Surrogate-model predictions

formula  symmetry  system  method  remark  result
Si$_{2}$N$_{2}$O  Cmc2$_{1}$, #36  $\mathrm{N_{Si}}$-$\mathrm{Na_{Si}}$ associate  ML-estimated HSE06  shallow levels aren't counted  transition level above valence band (-2/-3) 4.26 eV
ordered Hf$_{0.5}$Zr$_{0.5}$O$_{2}$  Pc, #7  $\mathrm{Be_{Hf}}$-$\mathrm{Hf_{O}}$ associate, atomically ordered alloy  surrogate HSE06  shallow levels aren't counted  transition level above valence band (0/-2) 4.35 eV
beta-Ga2O3  C2/m  Al on Ga's site next to interstitial Cr  ML-predicted HSE06  shallow levels aren't counted  transition level above valence band (+2/+1) 2.78 eV
rhombohedral perovskite AlLaO$_{3}$  -  $\mathrm{Ge_{La}}$-$\mathrm{W_{Al}}$ associate  ML-predicted HSE06  shallow levels aren't counted  transition level above valence band (-1/-2) 4.66 eV
hexagonal La$_{2}$O$_{3}$  -  $\mathrm{N_{O}}$-$\mathrm{Ti_{La}}$ associate  ML-HSE06  shallow levels aren't counted  transition level above valence band (+4/+3) 1.7 eV
rutile TiO2  P42/mnm  F on O's site next to Zn on Ti's site  ML-predicted HSE06  shallow levels aren't counted  transition level above valence band (+1/-1) 0.6 eV
theta-Al$_{2}$O$_{3}$  -  $\mathrm{Ba_{Al}}$-$\mathrm{Ti_{Al}}$ associate  surrogate HSE06  shallow levels aren't counted  transition level above valence band (+1/0) 1.14 eV
2H-WSe2  P63/mmc  Cd on W's site next to Ta on W's site  ML-predicted HSE06  shallow levels aren't counted  transition level above valence band (-2/-3) 1.26 eV
bixbyite In2O3  Ia-3  Mo on In's site next to P on O's site  ML-estimated HSE06  shallow levels aren't counted  transition level above valence band (+8/+7) 0.66 eV
4H-SiC  P6$_{3}$mc, #186  $\mathrm{Mg_{Si}}$-$\mathrm{N_{i}}$ associate  ML-predicted HSE06  shallow levels aren't counted  transition level above valence band (-1/-2) 2.43 eV
2H-MoS$_{2}$  -  $\mathrm{Be_{Mo}}$-$\mathrm{I_{S}}$ associate  ML-HSE06  shallow levels aren't counted  transition level above valence band (-1/-2) 0.75 eV
alpha-Ge  -  $\mathrm{Zn_{Ge}}$-$\mathrm{O_{i}}$ associate  ML-HSE06  shallow levels aren't counted  transition level above valence band (-1/-2) 0.1 eV
diamond cubic Si  Fd-3m, #227  $\mathrm{Au_{Si}}$-$\mathrm{Sn_{Si}}$ associate  estimated HSE06  shallow levels aren't counted  transition level above valence band (0/-1) 0.67 eV
B1 MgO  -  $\mathrm{Hf_{Mg}}$-$\mathrm{Se_{O}}$ associate  ML-HSE06  shallow levels aren't counted  transition level above valence band (+1/0) 5.54 eV
zinc-blende InP  F-43m  interstitial Be next to interstitial Cr  surrogate HSE06  shallow levels aren't counted  transition level above valence band (+2/+1) 1.19 eV
zinc-blende ZnS  F-43m  Se on S's site next to Zr on Zn's site  estimated HSE06  shallow levels aren't counted  transition level above valence band (+2/0) 2.21 eV